Predictions of a model fitted to DFT (not first-principles results)

According to ML-r²SCAN+D3, amorphous Ge16Si8S61Se15 (remark: a learned potential made the glass) has a predicted electronic band gap ignoring tail states of 2.31 eV.

At the ML-r²SCAN level, Ta28.1La2.4O60.4N9 glass (remark: a learned potential made the glass) shows a predicted band gap including tail states of 2.98 eV.

At the ML-r²SCAN level, amorphous Si89Al11 oxynitride with 27% N (remark: a learned potential made the glass) shows a predicted band gap including tail states of 3.95 eV.

At the ML-HSE06 level, amorphous Sb95Ta5 oxide (remark: a learned potential made the glass) shows a predicted band gap including tail states of 3.45 eV.

According to ML-r²SCAN, amorphous As68Ti32 oxide (remark: a learned potential made the glass) has a predicted band gap including tail states of 3.04 eV.

At the ML-r²SCAN+D3 level, S-As-Si glass (32 at.% As and 4 at.% Si, balance S) (remark: a learned potential made the glass) shows a predicted electronic band gap ignoring tail states of 2.22 eV.

According to ML-r²SCAN, Al21.5Si19O38.1N21.4 glass (remark: a learned potential made the glass) has a predicted band gap including tail states of 3.41 eV.

At the ML-HSE06 level, Ge-Se-Si glass (40 at.% Se and 14 at.% Si, balance Ge) (remark: a learned potential made the glass) shows a predicted electronic band gap ignoring tail states of 1.72 eV.